Estimates for ideal, clean interfaces

Compound & Theory & Remark & Work of separation [J/m²] \\
\hline
AuSn(0001) deposited on NiSi(111) & estimated r2SCAN+rVV10 & - & 2.47 \\
Rh(001)/HfSiO$_4$(100) stack & estimated r2SCAN+rVV10 & this method failed a lab check: a work of adhesion's change between two substrates & 1.25 \\